These calculated values have been blurred a little, so none is exact

With approximate HSE06, we obtain for a B atom occupying a C site next to a Cl atom occupying a C site in 4H-SiC a thermodynamic -1/-2 level above the valence band of 3.2 eV.
Calculations on interstitial He, q = 0 in monoclinic HfO2 with approximate HSE06 yield an energy barrier for diffusion (excluding formation) (within the (1 0 0) plane) of 1.55 eV.